These calculated values have been blurred a little, so none is exact

Q: What does approximate HSE06 give for a complex of hafnium-site magnesium and hafnium-site yttrium in monoclinic HfO₂ (P2₁/c)?
A: The ε(0/-) − Ev is 0.72 eV.